Properties predicted by machine learning for possibly hypothetical materials (not calculations):

With ML-r²SCAN, we obtain for cubic MnAl2 (Fd-3m, No. 227) an elastic constant C44 of 72.6 GPa.
With ML-r²SCAN, we obtain for Rh3Ca (Pm-3m) an elastic constant C44 of 79.2 GPa.
Calculations on tetragonal La2Ni2Pb (P4/mbm, No. 127) with ML-r²SCAN yield an elastic constant C44 of 30.2 GPa.
Calculations on monoclinic MoZr3S6 (P21/m, No. 11) with ML-r²SCAN yield an elastic constant C44 of 58.0 GPa.
With ML-r²SCAN, we obtain for cubic ZrRu2 (Fd-3m, No. 227) an elastic constant C44 of 82.4 GPa.
With ML-r²SCAN, we obtain for orthorhombic La3NiAl4 (Pmmn, No. 59) an elastic constant C44 of 26.3 GPa.
With ML-r²SCAN, we obtain for monoclinic SrCaLa2Tb2Ti6O20 (C2, No. 5) an elastic constant C44 of 95.5 GPa.
With ML-r²SCAN, we obtain for orthorhombic MnFeNi2 (Pmn21, No. 31) an elastic constant C44 of 91.8 GPa.
With ML-r²SCAN, we obtain for orthorhombic Mn3ZnFeCoPd5 (Fmmm, No. 69) an elastic constant C44 of 83.7 GPa.
With ML-r²SCAN, we obtain for hexagonal Ca7Si2O8(OH)6 (P63, No. 173) an elastic constant C44 of 43.1 GPa.
Calculations on triclinic C12H12I2O16Yb2 (P-1, No. 2) with ML-r2SCAN+rVV10 yield an elastic constant C44 of 13.9 GPa.
Calculations on hexagonal Ti6SiBi2 (P-62m, No. 189) with ML-r²SCAN yield an elastic constant C44 of 63.0 GPa.
With ML-r²SCAN, we obtain for monoclinic TiGe6Ni2 (C2/m, No. 12) an elastic constant C44 of 63.1 GPa.
Calculations on trigonal CoPd2Be3 (P-3m1, No. 164) with ML-r²SCAN yield an elastic constant C44 of 99.3 GPa.
With ML-r²SCAN, we obtain for orthorhombic Ca2Zr3GeN3 (Cmce, No. 64) an elastic constant C44 of 71.8 GPa.
With ML-r²SCAN, we obtain for tetragonal Y8Mg9CdAg2 (I4/mmm, No. 139) an elastic constant C44 of 39.7 GPa.